| crystal | method | remark | Young modulus [GPa] |
|---|---|---|---|
| amorphous S93Si7 oxide | ML-r²SCAN+rVV10 | a learned potential made the glass | 41 |
| amorphous Ge7P2Se85Te6 | ML-r²SCAN+rVV10 | a learned potential made the glass | 13 |
| a-(ZrO2)0.718(Nb2O5)0.282 | ML-r²SCAN+rVV10 | a learned potential made the glass | 109 |
| a-(SiO2)0.789(B2O3)0.143(ZnO)0.069 | ML-r²SCAN+rVV10 | a learned potential made the glass | 51 |
| amorphous Sn50Al22Si15In13 oxide | ML-r²SCAN+rVV10 | a learned potential made the glass | 121 |
| a-Si18N16O12H54 (at.%, mass density 2.432 g cm⁻³) | ML-r²SCAN+rVV10 | a learned potential made the glass | 111 |
| a-(TiO2)0.595(Ga2O3)0.266(SiO2)0.139 | ML-r²SCAN+rVV10 | a learned potential made the glass | 106 |
| amorphous Sb41Ba27B28Hf4 oxide | ML-r²SCAN+rVV10 | a learned potential made the glass | 49 |
| a-Si52C34H14 (mass density 2.053 g cm⁻³) | ML-r²SCAN+rVV10 | a learned potential made the glass | 108 |
| a-(GeO2)0.844(Al2O3)0.098(Y2O3)0.058 | ML-r²SCAN+rVV10 | a learned potential made the glass | 69 |
| a-(ZrO2)0.847(Nb2O5)0.13(BaO)0.023 | ML-r²SCAN+rVV10 | a learned potential made the glass | 123 |
| amorphous Zn37Sn35Zr21In7 oxide | ML-r²SCAN+rVV10 | a learned potential made the glass | 118 |
| a-(Nb2O5)0.541(La2O3)0.294(WO3)0.165 | ML-r²SCAN+rVV10 | a learned potential made the glass | 66 |
| a-C40B36N17H7 (mass density 2.337 g cm⁻³) | ML-r²SCAN+rVV10 | a learned potential made the glass | 258 |
| a-(Nb2O5)0.85(Ta2O5)0.15 | ML-r²SCAN+rVV10 | a learned potential made the glass | 67 |
| amorphous Co82Sc18 | ML-r2SCAN meta-GGA | a learned potential made the glass; the modulus is about 15% above a fully relaxed glass's | 124 |
| a-Y30Ta20Te47Se3 (at.%) | ML-r²SCAN+rVV10 | a learned potential made the glass | 50 |
| amorphous Sc62Hf38 oxynitride with 50% N | ML-r²SCAN+rVV10 | a learned potential made the glass | 152 |
| a-(Ta2O5)0.205(HfO2)0.359(ZrO2)0.359(Al2O3)0.077 | ML-r²SCAN+rVV10 | a learned potential made the glass | 125 |
| a-C92H8 (mass density 2.298 g cm⁻³) | ML-r²SCAN+rVV10 | a learned potential made the glass | 288 |
| a-(ZrO2)0.695(MgO)0.235(Sc2O3)0.07 | ML-r²SCAN+rVV10 | a learned potential made the glass | 138 |
| amorphous W69Si21Al10 | ML-r2SCAN meta-GGA | a learned potential made the glass; the modulus is about 15% above a fully relaxed glass's | 224 |
| amorphous Si74H26 at 2.136 g/cm³ | ML-r²SCAN+rVV10 | a learned potential made the glass | 86 |
| amorphous La46Zr30S24 oxide | ML-r²SCAN+rVV10 | a learned potential made the glass | 77 |
| a-Si95O5 (at.%, mass density 2.385 g cm⁻³) | ML-r²SCAN+rVV10 | a learned potential made the glass | 117 |
| a-Ni51W36N13 (at.%) | ML-r2SCAN meta-GGA | a learned potential made the glass; the modulus is about 15% above a fully relaxed glass's | 174 |
| amorphous Nb77Te23 oxide | ML-r²SCAN+rVV10 | a learned potential made the glass | 63 |
| amorphous Si63Ge37 oxynitride with 50% N | ML-r²SCAN+rVV10 | a learned potential made the glass | 134 |
| a-(ZrO2)0.431(SiO2)0.371(In2O3)0.174(Al2O3)0.024 | ML-r²SCAN+rVV10 | a learned potential made the glass | 102 |
| a-(ZrO2)0.79(SiO2)0.14(SrO)0.07 | ML-r²SCAN+rVV10 | a learned potential made the glass | 120 |
| a-Ge43Te12Se45 (at.%) | ML-r²SCAN+rVV10 | a learned potential made the glass | 24 |
| amorphous Al59Fe12B15P14 alloy (at.%) | ML-r2SCAN meta-GGA | a learned potential made the glass; the modulus is about 15% above a fully relaxed glass's | 116 |